Machine-learning estimates, not calculations

We ran ML-estimated HSE06 on a Mg_B substitution next to a manganese atom at an interstitial site in BN (F-43m) (remark: shallow levels aren't counted) and found that its ε(+1/0) referenced to the valence band edge is 3.22 eV.
We ran ML-estimated HSE06 on Sb substituting for Be with the O vacancy as its nearest neighbour in wurtzite BeO and found that its energy gain upon Sb_Be(+1) + v_O(+2) → Sb_Be–v_O(+3) is 1.29 eV.
We ran ML-HSE06 on Sb in place of one Ga atom paired with a Ga interstitial in wurtzite GaN and found that its neutral-state association energy is 0.28 eV.
We ran ML-estimated HSE06 on a complex of magnesium substituting for silicon and selenium on the oxygen site in orthorhombic Si2N2O and found that its binding energy for Mg_Si(-1) + Se_O(0) → Mg_Si–Se_O(-1) is 1.72 eV.
We ran surrogate HSE06 on Ge(i)(0) in cuprite Cu2O and found that its diffusion barrier is 0.61 eV.
When a complex of C occupying one As site and the Mo-on-In substitution at nearest-neighbour separation in CuAu-type InGaAs2 (an ordered alloy) is calculated with ML-predicted HSE06, the binding energy (positive if they attract) (between neutral defects) is 0.87 eV.
We ran ML-estimated HSE06 hybrid DFT on silicon substituting for oxygen paired with an interstitial vanadium atom in rutile germanium oxide (P42/mnm) and found that its pairing energy ((Si_O–vanadium_i) (q = -1) formed from Si_O (q = -1) + vanadium_i (q = 0), energy cost of separating the pair) is 1.65 eV.
We ran ML-HSE06 on Al replacing a Hf atom paired with P at a Hf site in HfZrO4 (Pc) (an ordered alloy) and found that its binding energy for Al_Hf(-1) + P_Hf(-3) → Al_Hf–P_Hf(-4) is 0.13 eV.
When the Ni_Al-Ti_Al complex in theta-Al2O3 is calculated with surrogate HSE06, the binding energy (positive if they attract) (Ni_Al(0) + Ti_Al(+1) → Ni_Al–Ti_Al(+1)) is -0.02 eV.
We ran ML-predicted r2SCAN on the +4 state of diffusing Ge interstitials in rhombohedral LaAlO3 and found that its kinetic barrier to long-range diffusion is 1.78 eV.
We ran surrogate HSE06 on the 0 state of the interstitial W atom in InP (zinc-blende) and found that its energy barrier for diffusion (excluding formation) is 1.21 eV.
We ran surrogate HSE06 on Se at a site normally held by O paired with In occupying one Ti site at nearest-neighbour distance in rutile TiO2 and found that its fixed-charge binding energy for In_Ti(-1) + Se_O(+2) → In_Ti–Se_O(+1) is 0.22 eV.
We ran ML-r2SCAN on the interstitial Zr atom with charge 0 in zinc-blende GaAs and found that its activation energy for migration is 1.68 eV.
We ran ML-predicted HSE06 on P on Cd's site next to W on Cd's site in zinc-blende CdTe and found that its binding energy (positive if they attract) (P_Cd(+1) + W_Cd(+2) → P_Cd–W_Cd(+3)) is -0.31 eV.
When mobile interstitial Ru [0] in ZnS (zinc-blende) is calculated with ML-estimated r2SCAN, the migration barrier is 1 eV.
We ran estimated HSE06 on N on C's site next to interstitial Cl in 3C-SiC and found that its binding energy of the 0 complex is 1.12 eV.